Task: estimate the ML-r²SCAN+U result for orthorhombic W5Ga4Al6O30 (#29).
Answer: bulk modulus B 178 GPa

Q: What does ML-r²SCAN+U give for hexagonal Ti3Cd2O8 (#186)?
A: The bulk modulus B is 150 GPa.

Task: estimate the ML-r²SCAN+rVV10 result for orthorhombic BiSrSb (#63).
Answer: bulk modulus B 40.8 GPa

Q: What does ML-r²SCAN+U give for Ba3Gd2Cr8O26 (P-4m2)?
A: The bulk modulus B is 69 GPa.

Q: What does ML-DFT-r2SCAN give for monoclinic Sc6CuS5 (#12)?
A: The bulk modulus B is 97 GPa.

Q: What does ML-r²SCAN+rVV10 give for rhombohedral Sn2Sc2KN5 (#166)?
A: The bulk modulus B is 148 GPa.

Task: estimate the ML-DFT-r2SCAN result for tetragonal Al2Si6Mo4Pt3Au9 (#123).
Answer: bulk modulus B 171 GPa

Q: What does ML-DFT-r2SCAN give for orthorhombic TlBr·H2O (#63)?
A: The bulk modulus B is 19.1 GPa.